Machine-learning estimates, not calculations

When one Ti atom in place of a host Y atom next to Si occupying one O site in cubic Y2O3 (Ia-3) is calculated with ML-estimated HSE06 (remark: shallow levels aren't counted), the +1/0 level relative to the VBM is 3.32 eV.

We ran estimated HSE06 on the Y_Ga substitutional defect immediately neighbouring a single Cl interstitial in zinc-blende GaP (remark: shallow levels aren't counted) and found that its thermodynamic 0/-1 level above the valence band is 1.11 eV.

When the Hf vacancy and Re on the Hf sublattice on neighbouring sites in monoclinic HfO2 (P21/c) is calculated with ML-HSE06, the pair binding energy for a Fermi level at mid-gap is 2.25 eV.

When Sb on interstitial sites carrying total charge +1 in Al2O3 (C2/m) (θ-phase) is calculated with ML-estimated r2SCAN, the migration barrier is 0.49 eV.

When Al occupying one Ge site in the first coordination shell of substitutional Si on the Ge site in rutile GeO2 (P42/mnm) is calculated with ML-HSE06, the binding energy when E_F lies at mid-gap is 0 eV.

We ran ML-predicted r2SCAN on the -1 state of H interstitial in ZnO (wurtzite) and found that its kinetic barrier to long-range diffusion is 1.12 eV.

When Ge_Mg with a neighbouring V_Mg in charge state -2 in MgO (Fm-3m) (rock-salt) is calculated with ML-r2SCAN, the migration energy is 2.28 eV.

When vacancy-mediated C diffusion in GaAs (F-43m) (zinc-blende, on As's site, paired with a vacancy of As, charge 0) is calculated with estimated r2SCAN, the activation energy for migration is 2.59 eV.

When the Ag_Mo-F_i pair in 2H-MoS2 (P63/mmc) is calculated with surrogate HSE06, the neutral-state association energy is 0.5 eV.

When the +2 state of the interstitial Ba atom in AlAs (zinc-blende) is calculated with ML-estimated r2SCAN, the rate-limiting migration barrier is 1.45 eV.

When F migration by the interstitial mechanism in TiO2 (P42/mnm) (rutile, charge -1) is calculated with ML-HSE06, the migration barrier is 0.44 eV.

We ran estimated HSE06 on interstitial H next to interstitial Li in InGaZnO4 (P2/m) (an ordered alloy) and found that its binding energy, neutral complex from neutral partners is -0.17 eV.

When Pd in interstitial configuration [0] in La2O3 (P-3m1) (hexagonal) is calculated with ML-estimated r2SCAN, the diffusion barrier is 0.76 eV.

We ran ML-predicted HSE06 on Li at an interstitial site adjacent to the As_O substitutional defect in wurtzite BeO and found that its binding energy associated with As_O(+1) + Li_i(+1) → As_O–Li_i(+2) is -0.41 eV.

We ran ML-estimated HSE06 on a single P atom replacing N with Al substituting for B as its nearest neighbour in h-BN and found that its complex binding energy for total charge +1 is 0.6 eV.

When Ar migration by the interstitial mechanism in HfSiO4 (I41/amd) (zircon-type, charge 0) is calculated with surrogate HSE06, the kinetic barrier to long-range diffusion is 0.14 eV.

We ran ML-predicted HSE06 on As substituting for In as a nearest neighbour of a single B atom replacing Ga in CuAu-I ordered InGaAs2 (P-4m2) (an ordered alloy) (remark: shallow levels aren't counted) and found that its transition level above valence band (+2/+1) is 0.25 eV.

When W_i(+4) in YF3 (Pnma) (orthorhombic) is calculated with ML-r2SCAN, the energy barrier for diffusion (excluding formation) is 2.21 eV.

When a Cl atom at an interstitial site beside Fe in place of one Ga atom in wurtzite GaN (P63mc) is calculated with estimated HSE06, the binding energy of the pair in charge state -1 is 0.81 eV.

When interstitial Na with a single S interstitial as its nearest neighbour in tungstenite (WS2) (P63/mmc) is calculated with ML-estimated HSE06, the energy gain upon Na_i(+1) + S_i(0) → Na_i–S_i(+1) is 0.25 eV.

When Al on the Si sublattice as a nearest neighbour of Be substituting for C in 3C-SiC (F-43m) is calculated with ML-HSE06, the binding energy with the Fermi level at the conduction band's bottom is -1.19 eV.

When F at the Ge position complexed with vanadium in an interstitial position in zinc-blende Si₀.₅Ge₀.₅ (#216) (modeled as an ordered alloy) is calculated with ML-HSE06 (remark: shallow levels aren't counted), the (+/0) thermodynamic transition level above the valence band edge is 0.49 eV.

We ran ML-estimated r2SCAN on the +2 state of diffusing S interstitials in zinc-blende InP and found that its rate-limiting migration barrier is 1.29 eV.

We ran surrogate r2SCAN on substitutional Hf on the Si sublattice diffusing with a Si vacancy in CoSi2 (Fm-3m) (fluorite-type) and found that its activation energy for migration is 2.21 eV.

When the Ca interstitial, q = +2 in WSe2 (P63/mmc) (bulk 2H) is calculated with ML-predicted r2SCAN, the migration barrier is 1.47 eV.

We ran ML-HSE06 on a nearest-neighbor pair of an extra, interstitial N atom and Ca on the Ga site in β-Ga2O3 and found that its binding energy for all-neutral constituents is 2.34 eV.

When manganese hopping via vacancies in ZrO2 (P21/c) (monoclinic, on Zr's site, paired with a vacancy of Zr, charge -3) is calculated with estimated r2SCAN, the migration barrier is 2.69 eV.

We ran surrogate HSE06 on Y on Zn's site next to interstitial Cr in zinc-blende ZnTe and found that its neutral binding energy is 0.29 eV.

When the Sn-on-Zr substitution and a single O atom replacing Si on neighbouring sites in zircon (ZrSiO4) is calculated with ML-predicted HSE06 (remark: shallow levels aren't counted), the transition level above valence band (-1/-2) is 4.33 eV.

We ran ML-HSE06 on the first-neighbour pair formed by an extra Ca atom between lattice sites and the Sb-on-Ca substitution in CaF2 (Fm-3m) (remark: shallow levels aren't counted) and found that its thermodynamic +3/+1 level above the valence band is 5.32 eV.

We ran estimated HSE06 on substitutional C on the Zn sublattice beside C replacing a Se atom in zinc-blende ZnSe (remark: shallow levels aren't counted) and found that its ε(+2/+1) above the valence band maximum is 0.02 eV.

When Fe substituting for Al next to Ga occupying one Al site in wurtzite AlN is calculated with estimated HSE06 (remark: shallow levels aren't counted), the transition level for 0/-1 relative to the VBM is 3.39 eV.